{"compound": "Ba0.5Sr0.5Sn0.25Ge0.75O3/strontium zirconate heterojunction, strained to PrScO3 (001)", "method": "an ML model of a dielectric-dependent hybrid with spin–orbit coupling", "remark": "this method failed a lab check", "electron barrier from the first layer into the second [eV]": 3.4}
{"compound": "Ba0.5Pb0.5HfO3/CaSnO3 on Ba0.5Pb0.5SnO3(001)", "method": "an ML model of a dielectric-dependent hybrid with spin–orbit coupling", "remark": "this method failed a lab check", "electron barrier from the first layer into the second [eV]": -1.0}
{"compound": "KNbxSb1−xO3 (x = 0.5)/lead titanate heterojunction, strained to LaInO3 (001)", "method": "an ML model of a dielectric-dependent hybrid with spin–orbit coupling", "remark": "this method failed a lab check", "electron barrier from the first layer into the second [eV]": -0.5}
{"compound": "BaxPb1−xSnO3 (x = 0.5)/potassium niobate heterojunction, strained to GdScO3 (001)", "method": "an ML model of a dielectric-dependent hybrid with spin–orbit coupling", "remark": "this method failed a lab check", "electron barrier from the first layer into the second [eV]": -0.4}
{"compound": "KTaxNb1−xO3 (x = 0.75)/lead metagermanate heterojunction, strained to LaScO3 (001)", "method": "an ML model of a dielectric-dependent hybrid with spin–orbit coupling", "remark": "this method failed a lab check", "electron barrier from the first layer into the second [eV]": -1.6}
{"compound": "LaxBi1−xScO3 (x = 0.5)/calcium stannate heterojunction, strained to BiScO3 (001)", "method": "an ML model of a dielectric-dependent hybrid with spin–orbit coupling", "remark": "this method failed a lab check", "electron barrier from the first layer into the second [eV]": -0.7}
{"compound": "BaHfxTi1−xO3 (x = 0.75)/lead hafnate heterojunction, strained to SrSnO3 (001)", "method": "an ML model of a dielectric-dependent hybrid with spin–orbit coupling", "remark": "this method failed a lab check", "electron barrier from the first layer into the second [eV]": -0.1}
{"compound": "β-(AlxGa1−x)2O3 (x = 0.125)/β-Al0.75In0.5Ga0.75O3 heterojunction, strained to β-Al0.5Ga1.5O3 (010)", "method": "an ML model of a dielectric-dependent hybrid with spin–orbit coupling", "remark": "this method failed a lab check", "electron barrier from the first layer into the second [eV]": -0.4}
{"compound": "calcium hafnate/LaAlxSc1−xO3 (x = 0.5) heterojunction, strained to SrHfO3 (001)", "method": "an ML model of a dielectric-dependent hybrid with spin–orbit coupling", "remark": "this method failed a lab check", "electron barrier from the first layer into the second [eV]": 0.0}
{"compound": "PbHf0.5Ge0.5O3/YInO3 on KTaO3(001)", "method": "an ML model of a dielectric-dependent hybrid with spin–orbit coupling", "remark": "this method failed a lab check", "electron barrier from the first layer into the second [eV]": 1.2}
{"compound": "β-Al0.75In0.25GaO3/β-Al0.5In0.5GaO3 on β-Ga2O3(001)", "method": "an ML model of a dielectric-dependent hybrid with spin–orbit coupling", "remark": "this method failed a lab check", "electron barrier from the first layer into the second [eV]": -0.5}
{"compound": "silver tantalate/calcium hafnate heterojunction, strained to GdScO3 (001)", "method": "an ML model of a dielectric-dependent hybrid with spin–orbit coupling", "remark": "this method failed a lab check", "electron barrier from the first layer into the second [eV]": 2.5}
{"compound": "bismuth indate/PbSnxTi1−xO3 (x = 0.25) heterojunction, strained to Ba0.5Pb0.5Zr0.5Ge0.5O3 (001)", "method": "an ML model of a dielectric-dependent hybrid with spin–orbit coupling", "remark": "this method failed a lab check", "electron barrier from the first layer into the second [eV]": -0.8}
{"compound": "Ba0.5Sr0.5Zr0.25Ti0.75O3/KNbxSb1−xO3 (x = 0.5) heterojunction, strained to K0.5Ag0.5TaO3 (001)", "method": "an ML model of a dielectric-dependent hybrid with spin–orbit coupling", "remark": "this method failed a lab check", "electron barrier from the first layer into the second [eV]": 0.6}
{"compound": "BaZrxTi1−xO3 (x = 0.75)/K0.5Na0.5Ta0.5Nb0.5O3 heterojunction, strained to SrTiO3 (001)", "method": "an ML model of a dielectric-dependent hybrid with spin–orbit coupling", "remark": "this method failed a lab check", "electron barrier from the first layer into the second [eV]": -0.8}
{"compound": "CaHfO3/NaNb0.75Sb0.25O3 on CaHfO3(001)", "method": "an ML model of a dielectric-dependent hybrid with spin–orbit coupling", "remark": "this method failed a lab check", "electron barrier from the first layer into the second [eV]": -3.0}
{"compound": "YxBi1−xScO3 (x = 0.5)/KTaxNb1−xO3 (x = 0.75) heterojunction, strained to SrTiO3 (001)", "method": "an ML model of a dielectric-dependent hybrid with spin–orbit coupling", "remark": "this method failed a lab check", "electron barrier from the first layer into the second [eV]": -1.8}
{"compound": "β-(AlxGa1−x)2O3 (x = 0.625)/β-Al0.5In0.25Ga1.25O3 heterojunction, strained to β-Al0.25In0.5Ga1.25O3 (010)", "method": "an ML model of a dielectric-dependent hybrid with spin–orbit coupling", "remark": "this method failed a lab check", "electron barrier from the first layer into the second [eV]": -0.9}
{"compound": "β-(InxGa1−x)2O3 (x = 0.25)/β-(AlxGa1−x)2O3 (x = 0.125) heterojunction, strained to β-In0.5Ga1.5O3 (001)", "method": "an ML model of a dielectric-dependent hybrid with spin–orbit coupling", "remark": "this method failed a lab check", "electron barrier from the first layer into the second [eV]": 0.3}
{"compound": "PbZrxTi1−xO3 (x = 0.75)/lanthanum scandate heterojunction, strained to SrTiO3 (001)", "method": "an ML model of a dielectric-dependent hybrid with spin–orbit coupling", "remark": "this method failed a lab check", "electron barrier from the first layer into the second [eV]": 2.2}
{"compound": "BaxSr1−xTiO3 (x = 0.5)/SrTixGe1−xO3 (x = 0.75) heterojunction, strained to La0.5Bi0.5ScO3 (001)", "method": "an ML model of a dielectric-dependent hybrid with spin–orbit coupling", "remark": "this method failed a lab check", "electron barrier from the first layer into the second [eV]": 0.2}
{"compound": "β-Al0.25In0.25Ga1.5O3/β-Al1.25Ga0.75O3 on β-Ga2O3(001)", "method": "an ML model of a dielectric-dependent hybrid with spin–orbit coupling", "remark": "this method failed a lab check", "electron barrier from the first layer into the second [eV]": 1.1}
{"compound": "Sr0.5Pb0.5Zr0.25Ti0.75O3/CaHf0.5Ti0.5O3 on SrTiO3(001)", "method": "an ML model of a dielectric-dependent hybrid with spin–orbit coupling", "remark": "this method failed a lab check", "electron barrier from the first layer into the second [eV]": 1.0}
{"compound": "LaAlxIn1−xO3 (x = 0.25)/LaxBi1−xScO3 (x = 0.5) heterojunction, strained to NaTaO3 (001)", "method": "an ML model of a dielectric-dependent hybrid with spin–orbit coupling", "remark": "this method failed a lab check", "electron barrier from the first layer into the second [eV]": -1.1}
{"compound": "lead titanate/barium titanate heterojunction, strained to AgNbO3 (001)", "method": "an ML model of a dielectric-dependent hybrid with spin–orbit coupling", "remark": "this method failed a lab check", "electron barrier from the first layer into the second [eV]": -0.1}
{"compound": "β-(InxGa1−x)2O3 (x = 0.125)/β-Al1.25In0.5Ga0.25O3 heterojunction, strained to β-AlIn0.25Ga0.75O3 (001)", "method": "an ML model of a dielectric-dependent hybrid with spin–orbit coupling", "remark": "this method failed a lab check", "electron barrier from the first layer into the second [eV]": 0.6}
{"compound": "lead titanate/barium stannate heterojunction, strained to La0.5Bi0.5AlO3 (001)", "method": "an ML model of a dielectric-dependent hybrid with spin–orbit coupling", "remark": "this method failed a lab check", "electron barrier from the first layer into the second [eV]": -0.3}
{"compound": "potassium niobate/LaAlxLu1−xO3 (x = 0.75) heterojunction, strained to YLuO3 (001)", "method": "an ML model of a dielectric-dependent hybrid with spin–orbit coupling", "remark": "this method failed a lab check", "electron barrier from the first layer into the second [eV]": 3.2}
{"compound": "β-Al0.25In0.25Ga1.5O3/β-Al0.75In0.5Ga0.75O3 heterojunction, strained to β-In0.25Ga1.75O3 (001)", "method": "an ML model of a dielectric-dependent hybrid with spin–orbit coupling", "remark": "this method failed a lab check", "electron barrier from the first layer into the second [eV]": 0.1}
{"compound": "Sr0.5Pb0.5Zr0.75Hf0.25O3/potassium tantalate heterojunction, strained to NaNbO3 (001)", "method": "an ML model of a dielectric-dependent hybrid with spin–orbit coupling", "remark": "this method failed a lab check", "electron barrier from the first layer into the second [eV]": -1.3}
{"compound": "SrxCa1−xTiO3 (x = 0.5)/Ca0.5Pb0.5Sn0.25Ti0.75O3 heterojunction, strained to SrTiO3 (001)", "method": "an ML model of a dielectric-dependent hybrid with spin–orbit coupling", "remark": "this method failed a lab check", "electron barrier from the first layer into the second [eV]": 0.0}
{"compound": "BiAlxSc1−xO3 (x = 0.75)/lanthanum aluminate heterojunction, strained to LaGaO3 (001)", "method": "an ML model of a dielectric-dependent hybrid with spin–orbit coupling", "remark": "this method failed a lab check", "electron barrier from the first layer into the second [eV]": 1.6}